# Approximate values from a learned model for possibly hypothetical materials

## Cs3V2PPb3O12 (Pnma)
ML-HSE results
predicted bandgap: 4.40 eV

## Mg2NiIrO6 (Pnnm)
ML-r²SCAN+U results
hole effective mass mp*: 3.7 m₀

## Ag2BeSnSe4 (I-4), Al-for-Be substitution, in the growth limit that most favours this defect
ML-r²SCAN+rVV10 with HSE06 band edges results
remark: further charges may be stable
formation energy ΔEf with the Fermi level at the center of the bandgap: 0.25 eV

## Ta2N (0001) covered by BaMoO3 (111)
ML-r²SCAN+rVV10 results
remark: this method failed a lab check
work of separation W_sep: 3.68 J/m²

## Sb/ZnO (10-10) Schottky contact
ML-r²SCAN with HSE06 band edges results
remark: this method failed a lab check
barrier height ΦBn: 0.10 eV

## La4Bi3PO12 (P4mm)
ML-HSE results
remark: without LO-TO splitting
highest phonon wavenumber at q = 0 (without LO–TO splitting): 923 cm-1

## HgI2 (001)/ZnGeN2 (100) heterostructure
ML-r²SCAN+rVV10 with HSE06 band edges results
ΔEv (film relative to the substrate): 0.16 eV

## Ca7Mg2Pd4PtAu2 (Pnma)
ML-r²SCAN results
E_form: -0.73 eV atom⁻¹

## YSi (P21/m), (10-1) surface
ML-r²SCAN results
electron work function: 2.74 eV

## Ta6ReAu (Pm-3)
ML-r²SCAN+rVV10 results
modulus of rigidity (G): 114 GPa

## MnAs2Te4 in bilayer form
ML-r²SCAN+rVV10 results
remark: this method failed a lab check
ideal work of separation: 0.332 J/m²

## GaAs (110) covered by AlSb (110)
ML-r²SCAN+rVV10 results
remark: this method failed a lab check
work of separation W_sep: 0.97 J/m²

## Si0.28125Ge0.71875/GaAs0.3125P0.6875 heterostructure, (110) orientation, at the in-plane lattice constant of GaAs
ML-HSE06+SOC results
remark: this method failed a lab check
ΔEc (second layer relative to the first layer): 0.22 eV

## amorphous Ti–Ag–Se (19 at.% Ti, 17 at.% Ag and 64 at.% Se)
ML-r²SCAN+rVV10 results
remark: a learned potential made the glass
formation energy: -0.56 eV atom⁻¹

## BaBi2B4O10 (P21/c), Te-for-Bi substitution
ML-r²SCAN with HSE06 band edges results
remark: further charges may be stable
(0/−) charge transition level above the VBM: 3.32 eV

## Sc2InN (P63/mmc), neutral missing N atom, N-rich limit
ML-r²SCAN results
energy of formation: 5.23 eV

## FeP2 (101)/TlAlF4 (001) heterostructure
ML-r²SCAN+rVV10 with HSE06 band edges results
ΔEv (film relative to the substrate): 1.68 eV

## amorphous Ge–As–Se (26 at.% Ge, 12 at.% As and 62 at.% Se)
an ML model of a learned potential results
density: 4.07 g/cc

## PbSnS2 (Pmc21)
ML-r²SCAN+rVV10 results
bulk modulus: 35.3 GPa

## Ag2HgGeTe4 (I-42m), Hg–Ag antisite pair, charge: 0
ML-r²SCAN+rVV10 results
formation energy of a close antisite pair: 0.10 eV

## amorphous zirconium scandium titanium silicon oxide (Sc/(Zr+Sc+Ti+Si) = 0.26, Ti/(Zr+Sc+Ti+Si) = 0.17, Si/(Zr+Sc+Ti+Si) = 0.07)
ML-r²SCAN+rVV10 results
remark: a learned potential made the glass
E: 131 GPa

## Sn6Sb4OTe (Cm)
ML-r²SCAN results
modulus of rigidity (G): 14.2 GPa

## Zr3YO (R3m)
ML-r²SCAN results
modulus of rigidity (G): 51 GPa

## Sc2Si2O7 (P43212), (102) surface
ML-r²SCAN+rVV10 results
IP: 7.15 eV

## body-centered cubic Ta, isolated W solute atom
ML-r²SCAN results
heat of solution with respect to the pure elemental solute: -0.17 eV

## single-layer ZrNCl/VN (100) interface
ML-r²SCAN+rVV10 results
unrelaxed interfacial cleavage energy: 0.54 J/m²

## PbSi15F64 (P-43m)
ML-rev-vdW-DF2 results
predicted bandgap: 3.54 eV

## La (P63/mmc), isolated Al solute atom
ML-r²SCAN results
heat of solution with respect to the pure elemental solute: -0.65 eV

## FrCsNa4Sb2 (Pmmn)
ML-r²SCAN results
r2SCAN high-frequency relative permittivity: 6.71

## Sc5Si3 on β-Ga2O3(010)
ML-r²SCAN with HSE06 band edges results
remark: this method failed a lab check
barrier height ΦBn: 0.06 eV

## bct In, isolated W solute atom
ML-r²SCAN results
heat of solution with respect to the pure elemental solute: 3.10 eV

## amorphous silicon tantalum oxide (Ta/(Si+Ta) = 0.4)
ML-r²SCAN results
remark: a learned potential made the glass
DC dielectric constant: 7.6